Approximate values: calculated results with some random noise added.

The value we adopt for the approximate HSE06 hybrid DFT transition level above valence band (+4/+2) of the (C_{P}–C_{P}) defect complex in InP (indium(III) phosphide) (remark: at or just beyond a band edge in HSE06) is -0.2 eV.
In approximate HSE06 hybrid DFT, the segregation energy (from the interior of Ge) associated with nitrogen substituted for germanium or silicon at the interface of Ge grown on Si(110) (1.59×10¹⁴ per cm²) (remark: another sort of site lies lower) is -0.60 eV.
Within the approximate HSE06 hybrid DFT approximation, the energy relative to the main interface site (as an interstitial, in the interior of GaAs) for Na as an interstitial at the interface of GaAs on Ge(110) (1.46×10¹⁴ per cm²) takes the value 0.2 eV.
The value we adopt for the approximate HSE06 hybrid DFT segregation energy (from the interior of GaAs) of H as an interstitial at the interface of Al0.25Ga0.75As on GaAs(001) (1.56×10¹⁴ per cm²) is about -0.08 eV.
Going by approximate HSE06 with spin–orbit coupling, the electron barrier from the first layer into the second for Ge/AlP0.5625Sb0.4375 on Ge(110) (remark: this method failed a lab check: barrier for electrons) should be about -0.3 eV.
Using approximate HSE06 hybrid DFT, we find that the binding energy (positive if they attract) (between neutral defects) for the (P_{Si}–V_{Si}) defect complex in beta-silicon nitride (remark: the host may rearrange around P_Si–v_Si(0); P_Si–v_Si can rearrange into a lower defect; v_Si can rearrange into a lower defect) is 5.6 eV.
Approximate HSE06 hybrid DFT predicts the binding energy (positive if they attract) (between neutral defects) for the (F_{O}–Sb_{Ge}) defect complex in rutile germanium oxide to be about -0.05 eV.
Modelling B in place of Ga or In at the interface of In0.5Ga0.5P on GaAs(001) (0.78×10¹⁴ per cm²) with approximate r2SCAN meta-GGA, one finds that the segregation energy (from the interior of GaAs) is -0.03 eV.
The approximate r2SCAN meta-GGA functional places the conduction band offset (Ge less Si) for the interface between Ge and the Si(111) substrate at about 0.29 eV.
Here the electron barrier from the first layer into the second for InAs0.1875Sb0.8125/In0.875Al0.125Sb on InSb(001) (remark: a layer has next to no gap) is given by approximate HSE06 with spin–orbit coupling as about 0.34 eV.
The electron barrier from the lower sheet into the upper that approximate r2SCAN+rVV10 with HSE06 band edges assigns to the 2D heterostructure BN/TeO2 is 1.4 eV.
We consider the (Al_{Hf}–Ta_{Hf}) defect complex in monoclinic hafnium dioxide (P21/c), for which the approximate PBE0 binding energy (positive if they attract) (Al_Hf(-1) + Ta_Hf(-1) → Al_Hf–Ta_Hf(-2)) is about -0.14 eV.
